# Estimates from a network trained on simulations (not simulated directly)

| Crystal | Theory | Mass density [g/cc] |
|---|---|---|
| amorphous Ga10Ge18As8Se64 | an ML model of a learned potential | 4.20 |
| Ge42S35Ga17Sb6 glass | an ML model of a learned potential | 4.18 |
| amorphous Ge20Sb34Se46 | an ML model of a learned potential | 5.12 |
| GeO2–Al2O3 glass (77.3 mol% GeO2, 22.7 mol% Al2O3) | an ML model of a learned potential | 3.24 |
| Al2O3–SiO2–Y2O3 glass (58.3 mol% Al2O3, 33.3 mol% SiO2, 8.3 mol% Y2O3) | an ML model of a learned potential | 3.04 |
| Si0.79Ti0.12Al0.09O1.04N0.61 glass | an ML model of a learned potential | 2.72 |
| SiO2-SrO-Y2O3 glass (molar ratio 83.3:12.5:4.2) | an ML model of a learned potential | 2.71 |
| Te74Sb16Si10 glass | an ML model of a learned potential | 5.50 |
| SiO2–MgO–Al2O3 glass (64.8 mol% SiO2, 25.3 mol% MgO, 9.9 mol% Al2O3) | an ML model of a learned potential | 2.45 |
| amorphous Si87Y13 oxynitride with 20% N | an ML model of a learned potential | 2.79 |
| Se79Si16Sb5 glass | an ML model of a learned potential | 3.77 |
| SiO2-Ta2O5 glass (molar ratio 91.9:8.1) | an ML model of a learned potential | 2.93 |
| amorphous As70Ta19Y11 oxynitride with 30% N | an ML model of a learned potential | 5.10 |
| S83Te17 glass | an ML model of a learned potential | 2.85 |
| Al2O3–SiO2–MgO glass (22 mol% Al2O3, 40.2 mol% SiO2, 37.8 mol% MgO) | an ML model of a learned potential | 2.66 |
| amorphous Ge36Ga14Sb9S23Te18 | an ML model of a learned potential | 4.67 |
| amorphous Si41La32Ta18Al9 oxide | an ML model of a learned potential | 4.81 |
| amorphous Ge21Si17Te62 | an ML model of a learned potential | 4.74 |
| Te61S24Sb15 glass | an ML model of a learned potential | 5.28 |
| SrO–Al2O3–SiO2 glass (49.7 mol% SrO, 24.2 mol% Al2O3, 26.1 mol% SiO2) | an ML model of a learned potential | 3.46 |
| Ga2O3–La2O3–Ta2O5 glass (65 mol% Ga2O3, 21 mol% La2O3, 14 mol% Ta2O5) | an ML model of a learned potential | 5.39 |
| SrO–Al2O3–SiO2 glass (76.7 mol% SrO, 16.3 mol% Al2O3, 7 mol% SiO2) | an ML model of a learned potential | 3.97 |
| amorphous La66As25Ta9 oxynitride with 14% N | an ML model of a learned potential | 5.88 |
| Ga2O3–Ta2O5–SrO glass (40 mol% Ga2O3, 26.7 mol% Ta2O5, 33.3 mol% SrO) | an ML model of a learned potential | 5.49 |
| Te62As17Sb17Ga4 glass | an ML model of a learned potential | 5.74 |
| S48Ga29Ge23 glass | an ML model of a learned potential | 3.66 |
| amorphous Si88Ta7Mg5 oxide | an ML model of a learned potential | 2.56 |
| SiO2–Al2O3–Y2O3 glass (71.8 mol% SiO2, 23.7 mol% Al2O3, 4.5 mol% Y2O3) | an ML model of a learned potential | 2.59 |
| MgO–SiO2–Al2O3–Ta2O5 glass (64.1 mol% MgO, 25.4 mol% SiO2, 5.5 mol% Al2O3, 5 mol% Ta2O5) | an ML model of a learned potential | 3.54 |
| Al2O3–Y2O3–Ta2O5–SiO2 glass (45.9 mol% Al2O3, 26.6 mol% Y2O3, 11 mol% Ta2O5, 16.5 mol% SiO2) | an ML model of a learned potential | 4.41 |
| SiO2–Al2O3–TiO2 glass (65.9 mol% SiO2, 17.6 mol% Al2O3, 16.5 mol% TiO2) | an ML model of a learned potential | 2.45 |
| amorphous Sr64Si22Ti14 oxide | an ML model of a learned potential | 4.05 |